Predictions of a model fitted to DFT.

non-crystalline Sn–In–S (29 at.% Sn, 14 at.% In and 57 at.% S) / ML-DFT-r2SCAN (remark: a learned potential made the glass) / zero-frequency dielectric constant 23.2
non-crystalline Ge–Te–Se (12 at.% Ge, 60 at.% Te and 28 at.% Se) / ML-DFT-r2SCAN (remark: a learned potential made the glass) / zero-frequency dielectric constant 23.5
non-crystalline lanthanum scandium hafnium oxide (Sc/(La+Sc+Hf) = 0.37, Hf/(La+Sc+Hf) = 0.23) / ML-DFT-r2SCAN (remark: a learned potential made the glass) / zero-frequency dielectric constant 22.6
amorphous Si64K30Al6 oxide / ML-DFT-r2SCAN (remark: a learned potential made the glass) / zero-frequency dielectric constant 5.57
non-crystalline zirconium silicon aluminum boron oxide (Si/(Zr+Si+Al+B) = 0.38, Al/(Zr+Si+Al+B) = 0.12, B/(Zr+Si+Al+B) = 0.1) / ML-DFT-r2SCAN (remark: a learned potential made the glass) / zero-frequency dielectric constant 9.9
non-crystalline hafnium titanium tantalum oxide (Ti/(Hf+Ti+Ta) = 0.29, Ta/(Hf+Ti+Ta) = 0.18) / ML-DFT-r2SCAN (remark: a learned potential made the glass) / zero-frequency dielectric constant 21.3
non-crystalline boron aluminum oxide (B0.75Al0.25O1.5) / ML-DFT-r2SCAN (remark: a learned potential made the glass) / zero-frequency dielectric constant 4.26
amorphous W54Al36Si10 oxide / ML-DFT-r2SCAN (remark: a learned potential made the glass) / zero-frequency dielectric constant 7.31
non-crystalline Ga–Ge–Se (28 at.% Ga, 6 at.% Ge and 66 at.% Se) / ML-DFT-r2SCAN (remark: a learned potential made the glass) / zero-frequency dielectric constant 10.9
non-crystalline In–Ge–Te–Se (6 at.% In, 29 at.% Ge, 41 at.% Te and 24 at.% Se) / ML-DFT-r2SCAN (remark: a learned potential made the glass) / zero-frequency dielectric constant 20.0
non-crystalline tin scandium indium gallium oxide (Sc/(Sn+Sc+In+Ga) = 0.22, In/(Sn+Sc+In+Ga) = 0.2, Ga/(Sn+Sc+In+Ga) = 0.16) / ML-DFT-r2SCAN (remark: a learned potential made the glass) / zero-frequency dielectric constant 15.3
non-crystalline hafnium aluminum strontium oxide (Al/(Hf+Al+Sr) = 0.25, Sr/(Hf+Al+Sr) = 0.14) / ML-DFT-r2SCAN (remark: a learned potential made the glass) / zero-frequency dielectric constant 15.4
non-crystalline indium hafnium tin aluminum oxide (Hf/(In+Hf+Sn+Al) = 0.29, Sn/(In+Hf+Sn+Al) = 0.22, Al/(In+Hf+Sn+Al) = 0.08) / ML-DFT-r2SCAN (remark: a learned potential made the glass) / zero-frequency dielectric constant 16.1
non-crystalline zirconium hafnium aluminum oxide (Hf/(Zr+Hf+Al) = 0.18, Al/(Zr+Hf+Al) = 0.07) / ML-DFT-r2SCAN (remark: a learned potential made the glass) / zero-frequency dielectric constant 22.3
non-crystalline Ga–Ge–Si–Se (28 at.% Ga, 15 at.% Ge, 14 at.% Si and 43 at.% Se) / ML-DFT-r2SCAN (remark: a learned potential made the glass) / zero-frequency dielectric constant 14.0
non-crystalline IGTO (In:Sn:Ga = 44:29:27) / ML-DFT-r2SCAN (remark: a learned potential made the glass) / zero-frequency dielectric constant 14.7